ML estimates for real and hypothetical materials (not calculations).

Zr2Ti3Pb10O25 in I-4m2 was studied in ML-r2SCAN+rVV10, where its bulk elastic modulus equals 136 GPa. In₇AlLi₈S₁₂O₄ in C2 was studied in ML-r2SCAN+rVV10, where its me* equals 0.4 m0. CsNaThBr6 in P-31c was studied in ML-r2SCAN+rVV10, where its me* equals 35 m0. Ni₂CoMn₃O₉ in P2/c was studied in ML-DFT-r2SCAN, where its me* equals 2.2 m0. Bi₃Y₁₇HF₅₉ in Pm was studied in ML-r2SCAN, quasi-harmonic to first order, where its αV/3 at room temperature (r2SCAN) equals 13 10⁻⁶/K. Within ML-DFT-r2SCAN, Ti2Ir9Ga in P4/mmm is found to have an intraband plasma frequency of 4.6 eV. glassy Al₇P₁₂Te₄₅Se₃₆ was studied in ML-r2SCAN with HSE06's shift (remark: a learned potential made the glass; this method failed a lab check), where its predicted optical band gap Eg from the Tauc plot equals 0.8 eV. Within ML-DFT-r2SCAN, the (010) surface plane of Zn₃K₄F₁₀ in Cmce (from the bulk band edges) is found to have an E_vac − E_VBM of 6.2 eV. Within ML-DFT-r2SCAN, amorphous Si42Rh30Y15La13 oxide (remark: a learned potential made the glass) is found to have a predicted electronic band gap taking tail states into account of 3.2 eV. 1L-α-In₂Se₃ (octahedral In down) supported on TaN (100) was studied in ML-r2SCAN+rVV10 with HSE06 band edges (remark: this method failed a lab check), where its n-type barrier height equals -0.3 eV. Within ML-r2SCAN+rVV10, cubic TiIr₃ (110) on a cubic GaAs (110) substrate (remark: this method failed a lab check) is found to have an ideal work of separation (W_sep) of 3.4 J/m². ZnMgAs₂Sb₄ in I-4 was studied in ML-DFT-r2SCAN, where its isotope-pure κph at room temperature, averaged over directions (BTE, r2SCAN) equals 7 W m-1 K-1. 1L-ZrS₂ supported on CoSi₂ (111) was studied in ML-r2SCAN+rVV10, where its unrelaxed work of separation W_sep equals 0.6 J/m². Within an ML model of a dielectric-dependent hybrid+SOC, the junction between BaSnₓTi₁₋ₓO₃ (x = 0.25) and KNbO₃ (substrate: Sr₀.₅Ca₀.₅TiO₃(001)) (remark: this method failed a lab check) is found to have a VBO (BaSn₀.₂₅Ti₀.₇₅O₃ relative to KNbO₃) of 0.1 eV. MgSiN₂ in Pna2₁ was studied in ML-DFT-r2SCAN (remark: without LO-TO splitting), where its highest-frequency Γ mode without LO–TO splitting equals 957 cm-1. Within ML-DFT-r2SCAN, Mo alloyed with Zn (T = 550 K) is found to have a GB segregation free energy of -0.6 eV. Within ML-DD-RSH-CAM with spin-orbit coupling, Li2Tl2SnS4 in C222 is found to have a predicted electronic band gap of 2.6 eV. The (100) surface plane of Ruddlesden–Popper Sn₂Sr₃O₇ in Cmc2₁ (from the bulk band edges) was studied in ML-DFT-r2SCAN, where its E_vac − E_VBM equals 4.6 eV. Within ML-DFT-r2SCAN, CuLiCs₂Te₂ in Ibam is found to have a static εr of 9. A Pb(Bi) center in BiB₃F₁₂ in P6₃/m (in the growth that favours it most) was studied in ML-r2SCAN with HSE06 band edges (remark: further charges may be stable), where its defect formation energy with EF halfway between the VBM and CBM equals -0.7 eV. amorphous As29Te17S54 was studied in ML-r2SCAN+D3 (remark: a learned potential made the glass), where its energy of formation equals 0.0 eV per atom. glassy (ZnO)₀.₆₀₄(Al₂O₃)₀.₁₈₃(GeO₂)₀.₂₁₃ was studied in ML-r2SCAN+rVV10 (remark: a learned potential made the glass), where its density equals 4.5 g/cc. Within ML-HSE06+SOC, Si0.4375Ge0.5625/Si0.75Ge0.25 on Si0.25Ge0.75(001) (remark: this method failed a lab check) is found to have a CBO (Si₀.₇₅Ge₀.₂₅ relative to Si₀.₄₃₇₅Ge₀.₅₆₂₅) of -0.3 eV. Within ML-r2SCAN+rVV10, bilayer NbCoS4 (remark: this method failed a lab check) is found to have a work of adhesion (Wad) of 0.35 J/m².